# Estimates from a network trained on simulations

Compound  Symmetry  Method  Atomic volume [Å^3/atom]
orthorhombic ScIrGa4  Cmcm  ML-DFT-r2SCAN  16.9
monoclinic Y7Zr16MnO32  C2  ML-r²SCAN+U  13.6
orthorhombic Hf3Sc2Ni2  Cmmm  ML-DFT-r2SCAN  19.2
Sr2HfAsP  Cmc21  ML-r²SCAN+rVV10  27.5
monoclinic PbTiTe2  P2_1/m  ML-r²SCAN+rVV10  29.2
orthorhombic Ba6CuZn  Amm2  ML-DFT-r2SCAN  49.1
AgRhS2  P21/m  ML-r²SCAN+rVV10  19.2
orthorhombic Ru2O5  C222_1  ML-r²SCAN+rVV10  11.0
Ag2AlO(BO3)  P-3  ML-DFT-r2SCAN  12.0
trigonal Co2HfGeO6  P3  ML-r²SCAN+U+rVV10  10.6
Sc2S3  P42/nmc  ML-DFT-r2SCAN  21.1
monoclinic CuSbSiS4  P2_1/c  ML-r²SCAN+rVV10  21.6
orthorhombic CuSc3O9  P2_12_12_1  ML-DFT-r2SCAN  10.7
cubic CaLaFeNi2Au2  F-43m  ML-DFT-r2SCAN  18.7
CaNi3  P-1  ML-r²SCAN+rVV10  14.7
orthorhombic Pa2TiS5  Pnma  ML-DFT-r2SCAN  20.0
tetragonal YAuAsF  P4/nmm  ML-DFT-r2SCAN  17.8
Rb2BaZn4Ga4Sb8S32  P2  ML-DFT-r2SCAN  26.2
orthorhombic Al2ZrO5  Amm2  ML-DFT-r2SCAN  11.2
PdAsS  P213  ML-r²SCAN+rVV10  17.4
CdIn2SnAs4  I-42m  ML-HSEsol  27.7
Th4BaAg  C2/c  ML-DFT-r2SCAN  33.8
triclinic Rh2Zr2O7  P1  ML-r²SCANh  11.2
trigonal RbMnIrCl6  P-31c  ML-r²SCAN+rVV10  27.8